# Values estimated by a neural network for materials that may not exist (not first-principles results)

strontium nitride bromide (#166) by ML-r2SCAN meta-GGA → CBM effective mass 0.50 mₑ
CaCdTi(PO4)3 (#9) by ML-r2SCAN+U → CBM effective mass 7.4 mₑ
Cu2SnPS4F (#5) by ML-r2SCAN meta-GGA → CBM effective mass 0.56 mₑ
ZnTaO3H (P-1) by ML-r2SCAN meta-GGA → CBM effective mass 1.88 mₑ
CsRbAuCl (#160) by ML-r2SCAN+rVV10 → CBM effective mass 0.55 mₑ
BiSc3Te6 (#11) by ML-r2SCAN meta-GGA → CBM effective mass 0.96 mₑ
Hf(TeO3)2 (#14) by ML-r2SCAN meta-GGA → CBM effective mass 1.36 mₑ
Ti2Mn6RhF24 (#12) by ML-r2SCAN+U → CBM effective mass 15.8 mₑ
SeSb2F12 (#157) by ML-r2SCAN+U+rVV10 → CBM effective mass 1.78 mₑ
Cs2Cd3Br8 (#12) by ML-r2SCAN+rVV10 → CBM effective mass 0.40 mₑ
NaLiSnO3 (#12) by ML-r2SCAN meta-GGA → CBM effective mass 0.41 mₑ
Ba3Mn2RuO9 (#8) by ML-r2SCAN+U → CBM effective mass 12.6 mₑ
TlYGeCl6 (#149) by ML-r2SCAN+rVV10 → CBM effective mass 1.75 mₑ
Rb3K3HgBr8 (#166) by ML-r2SCAN+rVV10 → CBM effective mass 0.70 mₑ
Cs4V5Sn6Br10Cl18 (#14) by ML-r2SCAN+U+rVV10 → CBM effective mass 3.7 mₑ
AlBr2Cl (#167) by ML-r2SCAN+rVV10 → CBM effective mass 0.58 mₑ
Sn21PdS37 (#2) by ML-r2SCAN+rVV10 → CBM effective mass 1.02 mₑ
La2W2O9 (#5) by ML-r2SCAN, without spin-orbit coupling, over all directions → CBM effective mass 3.5 mₑ
Bi2ZnO6 (#150) by ML-r2SCAN meta-GGA → CBM effective mass 0.175 mₑ
ZnSnSiO5 (#58) by ML-r2SCAN+rVV10 → CBM effective mass 0.37 mₑ
TaCr2FeGeO10 (P3) by ML-r2SCAN+U+rVV10 → CBM effective mass 6.6 mₑ
NaFe21O32 (#5) by ML-r2SCAN+U → CBM effective mass 4.2 mₑ
KTP-type NaTiO(PO4) by ML-r2SCAN meta-GGA → CBM effective mass 9.1 mₑ
CrMoO6 (#11) by ML-r2SCAN+U → CBM effective mass 2.43 mₑ